Values estimated by a neural network for known or invented materials (not simulated directly)

[ML-r2SCAN with HSE06 band edges] Zr₂Rh/BAs(001) (remark: this method failed a lab check): n-type barrier height = 1.05 eV
[ML-HSE06] Mn₃WN₄ (space group #31), N self-interstitial (remark: further charges may be stable): acceptor ionization energy (0/−) = 1.57 eV
[ML-r2SCAN] LiSr₇Al₄Nb₄O₂₄ (space group #215): bulk modulus B = 182 GPa
[ML-r2SCAN+rVV10 with HSE06 band edges] chalcopyrite AgInTe₂, substitutional Ni impurity at the In site (remark: further charges may be stable): acceptor ionization energy (0/−) = 0.28 eV